Surrogate-model predictions

compound; method; remark; ideal work of separation (W_sep) [J m⁻²]
Nb(100) [Im3̄m] on top of Zr₉S₂(001) [I4₁/amd]; estimated r2SCAN+rVV10; -; 3.77
NbN(101̄2) [P6̄m2] on top of FeCo(110) [Pm3̄m]; estimated r2SCAN+rVV10; -; 3.82
Co₂MnGe(100) [Fm3̄m] on top of NbN(101̄0) [P6̄m2]; estimated r2SCAN+rVV10; -; 3.66
TiSi(110) [Pnma] on top of AgGaTe₂(110) [I4̄2d]; estimated r2SCAN+rVV10; this method failed a lab check: work of separation; 1.1
Fm-3m Cu(110) on R-3m B6As(10-11); estimated r2SCAN+rVV10; this method failed a lab check: work of separation; 2.49
Pt(110) [Fm3̄m] on top of Co₂MnGe(110) [Fm3̄m]; estimated r2SCAN+rVV10; -; 4.62
Cr₅B₃(001) [I4/mcm] on top of Cu₃VS₄(100) [P4̄3m]; estimated r2SCAN+rVV10; this method failed a lab check: work of separation; 3.11
Nb(100) [Im3̄m] on top of Co₂MnGe(100) [Fm3̄m]; estimated r2SCAN+rVV10; -; 4.78
YIr₂(111) [Fd3̄m] on top of VIr₃(111) [Pm3̄m]; estimated r2SCAN+rVV10; -; 4.24
Pnma Sr2Sn(001) on P4/nmm PbClF(001); estimated r2SCAN+rVV10; -; 0.71
TaS₂(0001) [P6₃/mmc] on top of NiSb(101̄0) [P6₃/mmc]; estimated r2SCAN+rVV10; -; 0.57
Pr(0001) [P6₃/mmc] on top of Bi₂Te₃(0001) [R3̄m]; estimated r2SCAN+rVV10; this method failed a lab check: work of separation; 1.58